Approximate values from a learned model for materials that may not exist (not calculations).

We ran ML-r2SCAN+rVV10 on the (100) surface of CaMnTe2 (Cmcm) and found that its average surface stress (f_xx + f_yy)/2 (positive in tension) is 0.23 N/m.

We ran ML-DFT (r2SCAN) on a triclinic Ca3 H4 O9 Si1(010) slab (P1̄) and found that its average surface stress (f_xx + f_yy)/2 (positive in tension) is 0.54 N/m.